formula, theory, remark, result
"La₀.₅Y₀.₅Al₀.₇₅In₀.₂₅O₃/K₀.₅Na₀.₅NbO₃ heterostructure, (001) orientation, at the in-plane lattice constant of K₀.₅Ag₀.₅NbO₃", an ML model of a dielectric-dependent hybrid with spin–orbit coupling, this method failed a lab check, valence band step from K₀.₅Na₀.₅NbO₃ to La₀.₅Y₀.₅Al₀.₇₅In₀.₂₅O₃ -0.3 eV
β-In0.5Ga1.5O3/β-Al0.75In0.5Ga0.75O3 on β-Ga2O3(−201), an ML model of a dielectric-dependent hybrid with spin–orbit coupling, this method failed a lab check, valence band step from β-Al₀.₇₅In₀.₅Ga₀.₇₅O₃ to β-In₀.₅Ga₁.₅O₃ 0.0 eV
"β-(Al₀.₂₅Ga₀.₇₅)₂O₃/β-(Al₀.₆₂₅Ga₀.₃₇₅)₂O₃ heterostructure, (2̄01) orientation, at the in-plane lattice constant of β-Al₁.₅In₀.₅O₃", an ML model of a dielectric-dependent hybrid with spin–orbit coupling, this method failed a lab check, valence band step from β-Al₁.₂₅Ga₀.₇₅O₃ to β-Al₀.₅Ga₁.₅O₃ 0.3 eV
BaSnO3/BiAl0.25Sc0.75O3 on NaTa0.5Sb0.5O3(001), an ML model of a dielectric-dependent hybrid with spin–orbit coupling, this method failed a lab check, valence band step from BiAl₀.₂₅Sc₀.₇₅O₃ to BaSnO₃ -1.7 eV